Surrogate-model predictions

## baddeleyite-type HfO2, Ti-Li pair (Ti_Hf–Li_Hf)
estimated HSE06 results
binding energy (positive if they attract) (Fermi level at the host's own trapped hole's level): 0.09 eV

## alpha-quartz SiO2 (P3221, trigonal), Sc-O pair (Sc_Si–O_Si)
ML-HSE06 results
binding energy (positive if they attract) (O_Si(-1) + Sc_Si(-1) → O_Si–Sc_Si(-2)): 0.5 eV

## bixbyite In2O3, Ni-C pair (Ni_i–C_O)
estimated HSE06 results
binding energy (positive if they attract) (C_O(+2) + Ni_i(0) + 2 e⁻ → C_O–Ni_i(0)): 1.16 eV

## wurtzite GaN (P63mc), La on Ga's site next to interstitial F
surrogate HSE06 results
binding energy (positive if they attract) (La_Ga(0) + F_i(0) → La_Ga–F_i(0)): 0.85 eV

## As1 Ga1, Ni-Hf pair (Ni_i–Hf_Ga)
ML-HSE06 results
binding energy (positive if they attract) (Fermi level at mid-gap): 0.14 eV